Machine-learning estimates, not calculations

ML-r2SCAN+rVV10 gives a film of Ti₂O₃(0001) [R-3c] on Li₃Sb(111) [Fm-3m] (remark: this method failed a lab check: work of separation) a W_sep of 0.81 J/m². ML-r2SCAN+rVV10 gives a film of Ta₂O₅(100) [C2/c] on Na₃P(0001) [P6₃/mmc] a W_sep of 0.84 J/m². ML-r2SCAN+rVV10 gives a film of NaBiO₃(0001) [R-3] on GaAs(110) [F-43m] a W_sep of 0.33 J/m². ML-r2SCAN+rVV10 predicts that a film of CsGeI₃(11-20) [R3m] on Na₂Se(110) [Fm-3m] has a W_sep of 0.38 J/m². ML-r2SCAN+rVV10 predicts that Cmcm ZrSi(001) on I4/mcm Mo5Ge3(101) has a W_sep of 4.12 J/m². ML-r2SCAN+rVV10 predicts that P-62m Pt2Ge(10-11) on Cmce Ga(100) has a W_sep of 2.73 J/m². ML-r2SCAN+rVV10 predicts that a film of IrO₂(110) [P4₂/mnm] on CdZnTe₂(100) [P-4m2] [zincblende (110)] (remark: this method failed a lab check: work of separation) has a W_sep of 1.52 J/m². ML-r2SCAN+rVV10 gives a film of LuMg(111) [Pm-3m] on YPt₃(111) [Pm-3m] a W_sep of 3.84 J/m².